Rough figures, taken from calculations and perturbed at random

{"formula": "alpha-GaN", "case": "first-neighbour pair formed by a single Mn atom replacing Ga and a single Cd atom replacing Ga", "xc": "approximate HSE06", "location of ε(+1/0) above the valence band edge [eV]": 0.84}
{"formula": "monoclinic HfO2", "sg": "P21/c", "case": "Ti on the Hf site", "xc": "approximate HSE06", "ε(-1/-2) above the valence band maximum [eV]": 4.93}
{"formula": "β-Ga2O3", "sg": "C2/m", "case": "Zn substituting for Ga in the first coordination shell of the C-on-O substitution", "xc": "approximate HSE06", "remark": "the host may rearrange around C_O–Zn_Ga(+5); C_O–Zn_Ga(+5) may not be converged", "position of the +5/+3 level above the VBM [eV]": 1.64}
{"formula": "wurtzite AlN", "sg": "P63mc", "case": "nearest-neighbour configuration of Sc occupying one Al site and substitutional B on the Al site", "xc": "approximate HSE06", "ε(+1/0) − E_V [eV]": 1.22}
{"formula": "bixbyite In2O3", "sg": "Ia-3", "case": "C_O-Ga_In complex", "xc": "approximate HSE06", "+3/+2 charge-state transition energy above the VBM [eV]": 2.22}
{"formula": "β-Si3N4", "case": "extra, interstitial O atom next to an O atom at an interstitial site", "xc": "approximate HSE06", "remark": "O_i–O_i(-4) may not be converged; O_i–O_i can rearrange into a lower defect", "-2/-4 level, VBM-referenced [eV]": 4.07}
{"formula": "diamond cubic Si", "case": "V_Si vacancy", "xc": "approximate HSE06", "E(0/-1) − E_VBM [eV]": 1.05}
{"formula": "orthorhombic Si2N2O", "case": "N at a site normally held by O and one Al atom in place of a host Si atom on neighbouring sites", "xc": "approximate HSE06", "0/-1 thermodynamic level (from VBM) [eV]": 1.22}
{"formula": "zircon, ZrSiO4", "case": "F on O's site next to P on Si's site", "xc": "approximate HSE06", "+2/0 charge-state transition energy above the VBM [eV]": 3.45}
{"formula": "θ-Al2O3", "case": "magnesium atom occupying an aluminum site paired with a V_Al vacancy", "xc": "approximate HSE06", "remark": "Mg_Al–v_Al can rearrange into a lower defect", "-1/-2 ionization level above the VBM [eV]": 1.79}
{"formula": "cubic Sc2O3", "sg": "Ia-3", "case": "N occupying one O site with the Si-on-Sc substitution as its nearest neighbour", "xc": "approximate HSE06", "E(+3/+2) − E_VBM [eV]": 2.25}
{"formula": "wurtzite ZnO", "case": "missing Zn atom", "xc": "approximate HSE06", "ε(-1/-2) − E_V [eV]": 1.08}